A fitted model's guesses.

ML-r²SCAN and r²SCAN+rVV10 predicts that K3SbSe4 (R3c, No. 161) has an electronic polarisability of 32 Å³ per formula unit.
ML-r²SCAN+U and HSE06 predicts that AgYMo3O8 (P3m1) has an electronic polarisability of 25 Å³ per formula unit.
ML-r²SCAN and r²SCAN+rVV10 gives K2ScNpS4 (P2/m, No. 10) an electronic polarisability of 27 Å³ per formula unit.
ML-DFT-HSE06 gives Ca2PbF6 (P-3m1, No. 164) an electronic polarisability of 10 Å³ per formula unit.
ML-DFT-r2SCAN predicts that BaLaGaO4 (Pnma, No. 62) has an electronic polarisability of 13 Å³ per formula unit.
ML-DFT-r2SCAN gives YV3O9 (C222, No. 21) an electronic polarisability of 22 Å³ per formula unit.
ML-DFT-HSE06 gives BaCaMn2O6 (P63/mmc) an electronic polarisability of 17 Å³ per formula unit.
ML-DFT-HSE06 gives NaBa3AsO6 (R-3c, No. 167) an electronic polarisability of 19 Å³ per formula unit.
ML-DFT-HSE06 predicts that GeSe (Fm-3m) has an electronic polarisability of 11 Å³ per formula unit.
ML-DFT-HSE06 gives Sr5B4O10F2 (C2/c, No. 15) an electronic polarisability of 23 Å³ per formula unit.
ML-DFT-HSE06 predicts that Be6C2O3 (R-3c, No. 167) has an electronic polarisability of 10 Å³ per formula unit.
ML-r²SCAN and r²SCAN+rVV10 predicts that Na4ZnP2 (R-3m) has an electronic polarisability of 23 Å³ per formula unit.
ML-DFT-r2SCAN gives TlO (Immm, No. 71) an electronic polarisability of 6.0 Å³ per formula unit.
ML-r²SCAN+U and HSE06 predicts that BaAg2TeO4 (C2/c, No. 15) has an electronic polarisability of 19 Å³ per formula unit.
ML-r²SCAN and r²SCAN+rVV10 predicts that Sm3Ga3Sb4 (I-43d, No. 220) has an electronic polarisability of 51 Å³ per formula unit.
ML-DFT-r2SCAN gives Sr6Nb2O11 (P1, No. 1) an electronic polarisability of 33 Å³ per formula unit.